Estimates, from a fitted model

# ML-estimated band gap [eV]
Rb0.96Tl0.04DyS2 | 3.6
Ho3Ga3Fe2O12 | 2.4
SrBiSe3 | 0.71
Ce0.96Co0.04Al3S6 | 2.3
SrMgGeSe4 | 2.4
SrZnS0.98Mo0.02O | 3.1
La6In2SiSe14 | 2.0
Ba3ZnMn2O9 | 1.9
La0.8Cs0.2P | 0.76
Hg2SiSe4 | 1.6
ZnTeO4 | 3.3
Al4GeC4 | 2.3
Cs3Nd3Te6RuS2 | 0.9
Ho2Ru1.1Ir0.9O7 | 0.53
Cs4Hg0.9Cd0.1Se4HO0.5 | 1.8
Na2PdO2 (Immm) | 1.7